Crystal; Functional; Remark; Result
TlBr (110) deposited on LiBr (110), lattice match 2; ML-r2SCAN+rVV10 with HSE06 band edges; -; barrier height for holes going from TlBr to LiBr 0.98 eV
Sr₂NI (0001) deposited on PbSb₂O₆ (101̄2); ML-r2SCAN+rVV10 with HSE06 band edges; -; barrier height for holes going from Sr₂NI to PbSb₂O₆ 1.26 eV
Li₂Te (111) deposited on RbLaSe₂ (0001); ML-r2SCAN+rVV10 with HSE06 band edges; -; barrier height for holes going from Li₂Te to RbLaSe₂ -0.67 eV
SrMg₂N₂ (0001) deposited on Bi₂TeO₆ (111); ML-r2SCAN+rVV10 with HSE06 band edges; -; barrier height for holes going from SrMg₂N₂ to Bi₂TeO₆ 1.88 eV
MgSe₂ (100) deposited on ε-GaSe (0001), lattice match 2; ML-r2SCAN+rVV10 with HSE06 band edges; -; barrier height for holes going from MgSe₂ to GaSe -0.40 eV
F-43m CuCl(110) on R-3 In6WO12(0001); ML-r2SCAN+rVV10 with HSE06 band edges; -; barrier height for holes going from CuCl to In₆WO₁₂ 2.57 eV
MgRh₂O₄ (111) deposited on ZnO (0001)A, lattice match 2; ML-r2SCAN+rVV10 with HSE06 band edges; -; barrier height for holes going from MgRh₂O₄ to ZnO 0.32 eV
RbI (110) deposited on cubic C (111); ML-r2SCAN+rVV10 with HSE06 band edges; -; barrier height for holes going from RbI to C -0.12 eV
ZnGa₂O₄ (110) deposited on Ba₂In₂O₅ (100); ML-r2SCAN+rVV10 with HSE06 band edges; -; barrier height for holes going from ZnGa₂O₄ to Ba₂In₂O₅ -2.18 eV
InN (101̄0) deposited on RbLaO₂ (101̄4); ML-r2SCAN+rVV10 with HSE06 band edges; -; barrier height for holes going from InN to RbLaO₂ 1.05 eV
Sr₃GeO (100) deposited on Cu₂ZnGeSe₄ (101); ML-r2SCAN+rVV10 with HSE06 band edges; -; barrier height for holes going from Sr₃GeO to Cu₂ZnGeSe₄ 0.63 eV
LiAlGe (110) deposited on AlF₃ (0001); ML-r2SCAN+rVV10 with HSE06 band edges; -; barrier height for holes going from LiAlGe to AlF₃ 7.04 eV
BiOI (001) deposited on CdTe (100); ML-r2SCAN+rVV10 with HSE06 band edges; -; barrier height for holes going from BiOI to CdTe -1.98 eV
Sr₂TiO₄ (001) deposited on BaZrO₃ (100), lattice match 3; ML-r2SCAN+rVV10 with HSE06 band edges; -; barrier height for holes going from Sr₂TiO₄ to BaZrO₃ 0.06 eV
CdTe (110) deposited on MnSe (100); ML-r2SCAN+rVV10 with HSE06 band edges; -; barrier height for holes going from CdTe to MnSe -0.42 eV
Sb₂Se₃ (100) deposited on orthorhombic CsPbBr₃ (010); ML-r2SCAN+rVV10 with HSE06 band edges; -; barrier height for holes going from Sb₂Se₃ to CsPbBr₃ -0.15 eV
Si₂CN₄ (100) deposited on TeO₂ (100); ML-r2SCAN+rVV10 with HSE06 band edges; -; barrier height for holes going from Si₂CN₄ to TeO₂ 0.14 eV
cubic ZnS (110) deposited on Al₅C₃N (0001); ML-r2SCAN+rVV10 with HSE06 band edges; -; barrier height for holes going from ZnS to Al₅C₃N -1.16 eV
PbTi₃O₇ (001) deposited on Y₂SiO₅ (111̄); ML-r2SCAN+rVV10 with HSE06 band edges; -; barrier height for holes going from PbTi₃O₇ to Y₂SiO₅ 1.10 eV
GdNbO₄ (010) deposited on cubic C (111); ML-r2SCAN+rVV10 with HSE06 band edges; 4f levels left out; barrier height for holes going from GdNbO₄ to C -2.64 eV
ScAl₃N₄ (010) [wurtzite (11-20)] deposited on P (010); ML-r2SCAN+rVV10 with HSE06 band edges; -; barrier height for holes going from ScAl₃N₄ to P -2.24 eV
Pnma Sn2S3(001) on I-42d CuAlS2(101); ML-r2SCAN+rVV10 with HSE06 band edges; -; barrier height for holes going from Sn₂S₃ to CuAlS₂ 0.18 eV
Gd₂Ti₂O₇ (100) deposited on GaP (110); ML-r2SCAN+rVV10 with HSE06 band edges; 4f levels left out; barrier height for holes going from Gd₂Ti₂O₇ to GaP -3.14 eV
LiOH (001) deposited on BaSnO₃ (110); ML-r2SCAN+rVV10 with HSE06 band edges; -; barrier height for holes going from LiOH to BaSnO₃ 0.51 eV